Approximate values: calculated results with some random noise added.

This section concerns 1L-MoSe2/1L-In2Se3-down (remark: this method failed a lab check: barrier for holes), whose valence band step from the top layer to the bottom layer in approximate r²SCAN+rVV10 with HSE06 band edges is -0.17 eV.
The table lists the approximate r²SCAN+rVV10 with HSE06 band edges Φ_Bn for Ca(111) on KCl(001) (rock salt structure) as 1.34 eV.
In this work, the Φ_Bp for monolayer h-BN on Al(100) at the approximate r²SCAN+rVV10 with HSE06 band edges level is 2.1 eV.
System: a Zr monovacancy paired with Hf-site Ta (VZr–TaHf) in hafnium zirconate (HfZrO4) (Pc, long-range-ordered alloy) (remark: Ta_Hf–v_Zr can rearrange into a lower defect); functional: approximate hybrid DFT (HSE06); (-3/-1) level relative to the valence band maximum: about 1.83 eV.
